compound; functional; remark; E [GPa]
amorphous La35Al35Hf30 oxide; ML-r²SCAN+rVV10; a learned potential made the glass; 109
non-crystalline Zr29.4Pb2.4Bi2.8O65.4; ML-r²SCAN+rVV10; a learned potential made the glass; 119
amorphous Ga72Si11H17 at 2.447 g/cm³; ML-r²SCAN+rVV10; a learned potential made the glass; 102
non-crystalline Ta15.1Zr9.3La7.7O67.9; ML-r²SCAN+rVV10; a learned potential made the glass; 100
amorphous Ti58Ga26Ba16 oxide; ML-r²SCAN+rVV10; a learned potential made the glass; 93
amorphous Ti70Al22Ge8 oxide; ML-r²SCAN+rVV10; a learned potential made the glass; 126
non-crystalline hafnium-aluminum-selenium (59 at.% Hf, 34 at.% Al and 7 at.% Se); ML-r²SCAN+rVV10; a learned potential made the glass; 116
amorphous Al39Hf36Si20La5 oxide; ML-r²SCAN+rVV10; a learned potential made the glass; 122
amorphous tantalum-scandium-tungsten-boron (70 at.% Ta, 11 at.% Sc, 4 at.% W and 15 at.% B); ML-r2SCAN meta-GGA; "a learned potential made the glass; the modulus is about 15% above a fully relaxed glass's"; 147
non-crystalline germanium-tellurium-selenium (24 at.% Ge, 35 at.% Te and 41 at.% Se); ML-r²SCAN+rVV10; a learned potential made the glass; 16.7
amorphous W63Zr37 oxynitride with 14% N; ML-r²SCAN+rVV10; a learned potential made the glass; 74
non-crystalline W10.2Ca9.8Zn9.8In7.9O62.2; ML-r²SCAN+rVV10; a learned potential made the glass; 71
non-crystalline Hf22Te6.1Li4.3Al3.6O63.9; ML-r²SCAN+rVV10; a learned potential made the glass; 112
amorphous iron-gold-scandium (61 at.% Fe, 20 at.% Au and 19 at.% Sc); ML-r2SCAN meta-GGA; "a learned potential made the glass; the modulus is about 15% above a fully relaxed glass's"; 94
amorphous Si27S37Ta36; ML-r²SCAN+rVV10; a learned potential made the glass; 99
amorphous As32S52Se16; ML-r²SCAN+rVV10; a learned potential made the glass; 13.5
non-crystalline lanthanum-arsenic-selenium (42 at.% La, 24 at.% As and 34 at.% Se); ML-r²SCAN+rVV10; a learned potential made the glass; 48.5
non-crystalline Al23.5Ge11.9Si1.9O62.8; ML-r²SCAN+rVV10; a learned potential made the glass; 123
non-crystalline Ta25.8Mg4.9O69.3; ML-r²SCAN+rVV10; a learned potential made the glass; 96
non-crystalline Ge32.67Hf0.67O66.67; ML-r²SCAN+rVV10; a learned potential made the glass; 44.1
non-crystalline Si24.3P5.6Bi3O67.1; ML-r²SCAN+rVV10; a learned potential made the glass; 58
amorphous Y77Ni16P7; ML-r2SCAN meta-GGA; "a learned potential made the glass; the modulus is about 15% above a fully relaxed glass's"; 45.0
non-crystalline Ti28.8La5.5O65.8; ML-r²SCAN+rVV10; a learned potential made the glass; 115
non-crystalline Hf16Ti15.2Al8.8O28.8N31.2; ML-r²SCAN+rVV10; a learned potential made the glass; 164
amorphous Hf59Al16Zr17Si8 oxide; ML-r²SCAN+rVV10; a learned potential made the glass; 142
non-crystalline Si32.8Ca6.3O39N21.9; ML-r²SCAN+rVV10; a learned potential made the glass; 115
amorphous Ge30Te44Se26; ML-r²SCAN+rVV10; a learned potential made the glass; 19.1
non-crystalline germanium-arsenic-tellurium-selenium (7 at.% Ge, 6 at.% As, 80 at.% Te and 7 at.% Se); ML-r²SCAN+rVV10; a learned potential made the glass; 18.6
amorphous cobalt-boron-carbon (77 at.% Co, 17 at.% B and 6 at.% C); ML-r2SCAN meta-GGA; "a learned potential made the glass; the modulus is about 15% above a fully relaxed glass's"; 178
amorphous Fe80B12Mo8; ML-r2SCAN meta-GGA; "a learned potential made the glass; the modulus is about 15% above a fully relaxed glass's"; 158
non-crystalline germanium-silicon-selenium (18 at.% Ge, 31 at.% Si and 51 at.% Se); ML-r²SCAN+rVV10; a learned potential made the glass; 27.3
amorphous Si21Ge22Te48S9; ML-r²SCAN+rVV10; a learned potential made the glass; 22.3